CuAlS2 (110)/Bi2MoO6 (120) heterojunction | ML-r2SCAN+rVV10 with HSE06 band edges | VBO (film − the substrate): 1.96 eV